compound, symmetry, system, functional, result
ordered InSe0.75S0.25, P63mc, at 300 K, ML-r²SCAN+rVV10, isotope-pure lattice thermal conductivity (LTC) 8 W/(m K)
NaAlF4, I41/a, -, ML-r²SCAN, "isotope-pure κph at T = 300 K, averaged over directions (BTE, r2SCAN) 2.0 W/(m K)"
FeGe2BO7, P4332, at 300 K, ML-r²SCAN, isotope-pure lattice thermal conductivity (LTC) 11 W/(m K)
Ca2FeO3, Immm, at 300 K, ML-r²SCAN+U, isotope-pure lattice thermal conductivity (LTC) 10 W/(m K)
Cu2Mg2O3, P222, at 300 K, ML-r²SCAN, isotope-pure lattice thermal conductivity (LTC) 6 W/(m K)
Ti2Fe3As2, R3m, at 300 K, ML-r²SCAN, isotope-pure lattice thermal conductivity (LTC) 18 W/(m K)
CrF4, P21/c, at 300 K, ML-r²SCAN+U+rVV10, isotope-pure lattice thermal conductivity (LTC) 2.8 W/(m K)
LiTcO4·3H2O, P63mc, at 300 K, ML-r²SCAN+U, isotope-pure lattice thermal conductivity (LTC) 1.9 W/(m K)
RbBeSbTe3, P21/m, at 300 K, ML-r²SCAN+rVV10, isotope-pure lattice thermal conductivity (LTC) 0.9 W/(m K)
Sn2W3O8, P63mc, temperature: 300, ML-r²SCAN, "isotope-pure κph at T = 300 K, averaged over directions (BTE, r2SCAN) 8 W/(m K)"
Ga4GeO8, C2/m, at 300 K, ML-r²SCAN, isotope-pure lattice thermal conductivity (LTC) 15 W/(m K)
Cu2HgSiSe3S, Cm, -, ML-r²SCAN+rVV10, "isotope-pure κph at T = 300 K, averaged over directions (BTE, r2SCAN) 1.2 W/(m K)"
RbTlGa10Ge3Te19, P21/m, temperature: 300, ML-r²SCAN+rVV10, "isotope-pure κph at T = 300 K, averaged over directions (BTE, r2SCAN) 0.3 W/(m K)"
Na4MoO5, P-1, at 300 K, ML-r²SCAN, isotope-pure lattice thermal conductivity (LTC) 2.4 W/(m K)
CaGaSiO4(OH), P212121, at 300 K, ML-r²SCAN, isotope-pure lattice thermal conductivity (LTC) 6 W/(m K)
RbAu3S2, P-3m1, at 300 K, ML-r²SCAN+rVV10, isotope-pure lattice thermal conductivity (LTC) 0.5 W/(m K)
YSnSe3, P21/c, -, ML-r²SCAN+rVV10, "isotope-pure κph at T = 300 K, averaged over directions (BTE, r2SCAN) 0.6 W/(m K)"
Cu2CdGe3S8, P-4, at 300 K, ML-r²SCAN+rVV10, isotope-pure lattice thermal conductivity (LTC) 4 W/(m K)
Zn2PdTiO6, R3, at 300 K, ML-r²SCAN+U, isotope-pure lattice thermal conductivity (LTC) 5 W/(m K)
Sc6In4S5O25, P-1, at 300 K, ML-r²SCAN, isotope-pure lattice thermal conductivity (LTC) 1.4 W/(m K)
Na2Co(MoO4)2·2H2O, P-1, at 300 K, ML-r²SCAN+U, isotope-pure lattice thermal conductivity (LTC) 1.9 W/(m K)
PbSbS, P21/c, -, ML-r²SCAN+rVV10, "isotope-pure κph at T = 300 K, averaged over directions (BTE, r2SCAN) 1.5 W/(m K)"
Zr3Cu4Bi4, I-42m, at 300 K, ML-r²SCAN, isotope-pure lattice thermal conductivity (LTC) 5 W/(m K)
Be2GeAs4, Pnma, at 300 K, ML-r²SCAN, isotope-pure lattice thermal conductivity (LTC) 25 W/(m K)
ordered Sr0.5Ca1.5LaSbO6, P1, -, ML-r²SCAN, "isotope-pure κph at T = 300 K, averaged over directions (BTE, r2SCAN) 2.2 W/(m K)"
Ca3GeSe4, P63/mcm, -, ML-r²SCAN, "isotope-pure κph at T = 300 K, averaged over directions (BTE, r2SCAN) 1.4 W/(m K)"
Ba3Ga4O9, I4/mcm, at 300 K, ML-r²SCAN, isotope-pure lattice thermal conductivity (LTC) 1.9 W/(m K)
ordered Rb0.5Na0.5SmO2, P63/mmc, at 300 K, ML-r²SCAN, isotope-pure lattice thermal conductivity (LTC) 5 W/(m K)
YbVO4, I41/a, at 300 K, ML-r²SCAN, isotope-pure lattice thermal conductivity (LTC) 6 W/(m K)
GeGaSP, P3m1, at 300 K, ML-r²SCAN+rVV10, isotope-pure lattice thermal conductivity (LTC) 35 W/(m K)
LaYSc2Te3S3, P21/c, temperature: 300, ML-r²SCAN+rVV10, "isotope-pure κph at T = 300 K, averaged over directions (BTE, r2SCAN) 1.8 W/(m K)"
Cu2HfSe3, C2/m, -, ML-r²SCAN, "isotope-pure κph at T = 300 K, averaged over directions (BTE, r2SCAN) 1.5 W/(m K)"